Approximate values: calculated results with some random noise added.

Entry for the N_B-V_B complex in hexagonal BN: approximate DFT-HSE06 (+/0) charge transition level below the CBM = 3.0 eV.
System: N on O's site next to interstitial Cu in α-Al2O3 (R-3c); functional: approximate DFT-HSE06; (2+/+) charge transition level below the CBM: 6.8 eV.
The table lists the approximate DFT-HSE06 (0/-) charge transition level below the CBM for Be on B's site next to a vacancy of As in cubic BAs (F-43m) (remark: Be_B–v_As(-1) can rearrange into a lower defect; Be_B–v_As can rearrange into a lower defect) as 1.53 eV.
For the B_C-Be_Si complex in 4H-SiC (No. 186) (remark: B_C–Be_Si(+3) can rearrange into a lower defect; B_C–Be_Si(+2) can rearrange into a lower defect; B_C–Be_Si(+2) has rearranged away from the named sites; B_C–Be_Si can rearrange into a lower defect), the approximate DFT-HSE06 (3+/2+) charge transition level below the CBM is about 3.1 eV.
Entry for the Ge_Si-O_i complex in α-quartz SiO2: approximate DFT-HSE06 (-/2-) charge transition level below the CBM = about 3.50 eV.
For Mg on In's site next to N on O's site in bixbyite In2O3 (Ia-3), approximate DFT-HSE06 gives the (+/-) charge transition level below the CBM as about 0.01 eV.
For the (2+/+) charge transition level below the CBM for Cl_C in 4H-SiC, the approximate DFT-HSE06 value is 1.05 eV.
The approximate DFT-HSE06 value of the (0/-) charge transition level below the CBM for the Mg_Zn-V_Zn complex in ZnO is 1.7 eV.
For the B_N-C_N complex in hexagonal BN, the (0/-) charge transition level below the CBM at the approximate DFT-HSE06 level of theory is 2.38 eV.
With the approximate DFT-HSE06 functional, the (5+/3+) charge transition level below the CBM for the C_O-H_i complex in bixbyite In2O3 (No. 206) (remark: the host may rearrange around C_O–H_i(+5); C_O–H_i(+5) may not be converged; the host may rearrange around C_O–H_i(+3)) works out to 1.31 eV.
Next is the C_S-W_Mo complex in molybdenite (MoS2) (No. 194) (remark: at or just beyond a band edge in HSE06), where approximate DFT-HSE06 puts the (-/2-) charge transition level below the CBM at -0.7 eV.
Approximate DFT-HSE06 | Hf on Al's site next to S on N's site in wurtzite AlN (P63mc) | (+/0) charge transition level below the CBM | about 0.6 eV
System: the Ge_Y-V_O complex in cubic Y2O3; functional: approximate DFT-HSE06; (-/2-) charge transition level below the CBM: 1.4 eV.
The value we adopt for the approximate DFT-HSE06 (3-/4-) charge transition level below the CBM of B on Si's site next to a vacancy of Si in 4H-SiC (P63mc) (remark: B_Si–v_Si(-4) may not be converged; B_Si–v_Si can rearrange into a lower defect) is about 0.5 eV.
